Surrogate-model predictions

Q: What does surrogate r2SCAN+rVV10 give for Fd-3m YNi2(111) on top of P63/mmc MoSe2(0001) (remark: this method failed a lab check: work of separation)?
A: The work of separation W_sep is 1.64 J/m^2.

Task: estimate the surrogate r2SCAN+rVV10 result for Sc(0001)/MgCO3(10−14) (remark: this method failed a lab check: a work of adhesion's change between two substrates).
Answer: work of separation W_sep 0.98 J/m^2

Q: What does surrogate r2SCAN+rVV10 give for Cmmm BiTi8O7(010) on top of Pnma SnS(100) (remark: this method failed a lab check: work of separation)?
A: The work of separation W_sep is 0.65 J/m^2.

Task: estimate the surrogate r2SCAN+rVV10 result for P-6m2 WC(10-10) on top of Fd-3m Ti2C(110).
Answer: work of separation W_sep 4.2 J/m^2

Q: What does surrogate r2SCAN+rVV10 give for I4/mmm Pt2Si(100) on top of Fddd TiSi2(001)?
A: The work of separation W_sep is 3.39 J/m^2.

Task: estimate the surrogate r2SCAN+rVV10 result for I4/mcm Co2B(110) on top of P4/mmm NbIr(100).
Answer: work of separation W_sep 4.96 J/m^2

Q: What does surrogate r2SCAN+rVV10 give for Cmcm NiB(110) on Pmn21 Cu2CdSiS4(010) (remark: this method failed a lab check: work of separation)?
A: The work of separation W_sep is 1.28 J/m^2.

Q: What does surrogate r2SCAN+rVV10 give for Pm-3m NdHg(100) on top of I-42d CuGaSe2(101) (remark: this method failed a lab check: work of separation)?
A: The work of separation W_sep is 2.28 J/m^2.

Q: What does surrogate r2SCAN+rVV10 give for I4/mcm Mo5Si3(110) on P42/nmc Nb4O5(100)?
A: The work of separation W_sep is 3.96 J/m^2.

Task: estimate the surrogate r2SCAN+rVV10 result for R-3 Pd20Te7(11-20) on top of R-3m As(0001).
Answer: work of separation W_sep 1.09 J/m^2

Q: What does surrogate r2SCAN+rVV10 give for I4/mcm Ni2B(211) on top of I-42d CuGaS2(110) (remark: this method failed a lab check: work of separation)?
A: The work of separation W_sep is 1.77 J/m^2.

Q: What does surrogate r2SCAN+rVV10 give for P-3m1 TiSe2(0001) on top of P6422 TaSi2(0001)?
A: The work of separation W_sep is 1.04 J/m^2.

Q: What does surrogate r2SCAN+rVV10 give for Fd-3m LaRh2(110) on top of Pm-3n Nb3Sn(110)?
A: The work of separation W_sep is 5.36 J/m^2.

Task: estimate the surrogate r2SCAN+rVV10 result for I4/mmm NbGa3(101) on top of Fm-3m Au(111).
Answer: work of separation W_sep 2.72 J/m^2

Task: estimate the surrogate r2SCAN+rVV10 result for P4/mmm TaRu(111) on Fd-3m TiW(110) [bcc (110)].
Answer: work of separation W_sep 4.9 J/m^2

Q: What does surrogate r2SCAN+rVV10 give for Tl(0001) on NiSi(111) (MnP structure) (remark: this method has passed no lab check, and failed one on pairs that react)?
A: The work of separation W_sep is 1.47 J/m^2.